Properties predicted by machine learning for materials that may not exist

crystal & functional & remark & unrelaxed work of adhesion [J/m²] \\
\hline
CaRh on amorphous SiO2 & ML-DFT (r2SCAN) & a learned potential made the glass & 1.9 \\